Predictions of a model fitted to DFT (not first-principles results):

With ML-HSE06 with spin–orbit coupling, we obtain for the In0.5Al0.5As0.8125Sb0.1875/AlP0.125As0.875 heterojunction, coherently strained to (001)-oriented InAs (remark: this method failed a lab check) a VBM of the first layer relative to the second layer of 0.21 eV.
Calculations on tin-site arsenic in Cd2SnSiP4 in #82 with ML-DD-RSH-CAM (remark: further charges may be stable) yield a donor level (1+/0) above Ev of 1.45 eV.
With ML-r2SCAN+rVV10, we obtain for a neutral vacancy on the gallium sublattice in CuCd2GaS4 in #3 (at the Ga-rich extreme) an E_f of 4.01 eV.
With ML-DFT-r2SCAN, we obtain for amorphous Fe55Co30B10W5 (remark: a learned potential made the glass; the modulus is about 15% above a fully relaxed glass's) a tensile modulus of 165 GPa.
Calculations on the (001) surface plane of Cu2Sc2O5 in #141 (from the bulk band edges) with ML-r2SCAN+U yield a VBM depth below vacuum of 6.15 eV.
Calculations on melt-quenched amorphous Si25.2Al11.8O52.9N10.1 with ML-DFT-HSE06 (remark: a learned potential made the glass) yield a predicted bandgap with tail states of 4.96 eV.
Calculations on Si4PdSr in #8 with ML-DFT-r2SCAN yield a ΔEf of -0.34 eV atom⁻¹.
With ML-r2SCAN+rVV10, we obtain for CaBiSe2H in #129 a compression modulus of 42.3 GPa.
With ML-r2SCAN+D3, we obtain for LiMoN2 in #160 a ΔEf of -0.61 eV atom⁻¹.
With ML-DFT-r2SCAN, we obtain for BaBeGeO4 in #159 (temp. 300 K) a monoisotopic lattice thermal conductivity of 2.63 W/m·K.
With ML-DFT-r2SCAN, we obtain for MgCdSn2As4 in #82 (remark: without LO-TO splitting) a highest Γ-point phonon frequency of 288 cm^-1.
With ML-r2SCAN+rVV10 with HSE06 band edges, we obtain for the Pb(111)/1L-MoTe2 junction (remark: this method failed a lab check) an electron injection barrier of 0.44 eV.
With ML-DFT-r2SCAN, we obtain for the (112) surface plane of Zr2CuAu3In2 in #115 an electron work function of 4.35 eV.
Calculations on La3Sc2Cu22Hg2Au3 in #9 with ML-r2SCAN+rVV10 yield a shear modulus G of 39.9 GPa.
With ML-DFT-r2SCAN, we obtain for the Ba–Zr antisite pair in BaZrGe2O7 in #5 (charge: 0) an antisite pair formation energy (nearby sites) of 3.45 eV.
With ML-r2SCAN+U+rVV10, we obtain for TeCl2·4H2O in #14 a mh* of 5.7 m0.
With ML-DFT-r2SCAN, we obtain for TiPdAgAu in #119 a plasma frequency of 2.93 eV.
Calculations on Sr3MgGa3 in #63 with ML-DFT-r2SCAN yield a predicted band gap Eg of 0.00 eV.
Calculations on Cs3LiZr2Mo6O24 in #164 with ML-DFT-r2SCAN yield a mh* of 8.9 m0.
Calculations on Ta3Ti3Al2InN3 in #1 with ML-DFT-r2SCAN yield a shear modulus G of 104 GPa.
With ML-DFT-r2SCAN, we obtain for Zn3Ag21Sn8 in #59 a predicted band gap Eg of 0.00 eV.
Calculations on In10SnAuS16 in #10 with ML-DFT-r2SCAN yield a plasma frequency of 1.17 eV.
With ML-r2SCAN+rVV10, we obtain for the As–Sb antisite pair in Al4Sb3As in #215 (charge: 0) an antisite pair formation energy (nearby sites) of -0.15 eV.
Calculations on YZnAl in #62 with ML-DFT-PBEsol yield an intrinsic resistivity at 300 K of 34.5 μΩ·cm.